# Approximate values from a learned model for real and hypothetical materials (not first-principles results)

Ba2TiS4 (P21/m), potassium replacing barium (K_Ba), in the growth that favours it most | ML-r2SCAN+rVV10 with HSE06 band edges (remark: further charges may be stable) | midgap formation energy: -0.17 eV
CdZnTeSe (R3m), selenium vacancy (V_Se), in the growth that favours it most | ML-r2SCAN+rVV10 with HSE06 band edges (remark: further charges may be stable) | midgap formation energy: 1.45 eV